Surrogate-model predictions

According to surrogate HSE06, As on O's site next to Li on Hf's site in polar orthorhombic HfO2 has a charge-neutral pair binding energy of 6 eV.